Estimates, from a fitted model

# ML-estimated fundamental gap [eV]; ML-estimated melting temperature [K]; ML-estimated Debye temperature [K]; ML-estimated coefficient of thermal conductivity [W/(m K)]; ML-estimated formation enthalpy [eV/atom]
Mo0.97Co0.03S2 = 1.80 1600 312 64 -0.96
GdNiSb0.29Bi0.71 = 0.15 1600 263 2.14 -0.82
NaInS1.96Se0.04 = 2.83 1300 300 1.70 -1.08
CaNb0.08CuP1.92O7 = 3.15 1400 483 2.99 -2.52
Cd3O3S7Se3 = 2.54 740 200 1.04 -0.54
CuIn0.89Ga0.11Se2 = 1.06 1200 226 3.72 -0.52
aluminium monoxide = 3.61 1900 656 22.5 -2.82
P-3m1 GaTe1.6Se0.4 = 1.02 980 192 1.11 -0.42